crystal & space group & system & theory & remark & result \\
\hline
YLiO2 & P-421m & (001) surface & ML-r2SCAN+rVV10 & - & ionization energy 4.68 eV \\
Sn4SeS3 & Pm & (100) surface & ML-r2SCAN+rVV10 & - & surface energy 0.34 J/m2 \\
Sr2MnO3Cl2 & I4/m & - & ML-HSE06 & - & electronic permittivity 3.59 \\
KBa7Bi3Te3 & Cmc21 & point defect Se_Te, under the most favorable growth conditions for the defect & ML-r2SCAN with HSE06 band edges & further charges may be stable & formation energy with Fermi level in mid gap 0.26 eV \\
cubic diamond (C) & - & point defect Mg_C & ML-r2SCAN & further charges may be stable & transition level above valence band (+1/0) 1.23 eV \\
bixbyite-structured In2O3(110)–TiN(001) interface & - & - & ML-r2SCAN+rVV10 & this method failed a lab check & work of separation 1.82 J/m² \\
Cs2HBr3 & Pnma & - & ML-r2SCAN+rVV10 & - & estimated band gap 4.92 eV \\
ScAl3 on H-terminated diamond(001) & - & - & ML-r2SCAN with HSE06 band edges & this method failed a lab check & electron barrier 4.77 eV \\
Gd8Nb7VO32 & C2 & - & ML-r2SCAN & - & hole mass 4.7 m_e \\
Tl2Cd2Fe4Cl3F13 & P-31c & - & ML-r2SCAN+U & - & estimated band gap 2.42 eV \\
AgBiS2 & R-3m & at 300 K & ML-r2SCAN & - & isotopically pure lattice thermal conductivity 1.03 W/(m K) \\
Pd2CuHg2 & Cmmm & - & ML-LDA & - & shear modulus 35.5 GPa \\
CaMgH4 & Cmc21 & - & ML-r2SCAN & - & estimated band gap 3.35 eV \\
antifluorite K2S(110)/tetragonal CuGaS2(110) & - & - & ML-r2SCAN+rVV10 with HSE06 band edges & - & valence offset (film less substrate) -1.11 eV \\
Sc2O3/1L MoSe2 & - & - & ML-r2SCAN with hybrid band edges & a learned potential made the glass; this method failed a lab check & electron barrier 2.36 eV \\
La3Mg2Ti3WO15(122) surface & P1 & - & an ML model of the study of adsorption in HSE06 (starting from r2SCAN's structures) & - & adsorption energy of O by HSE06 -0.86 eV \\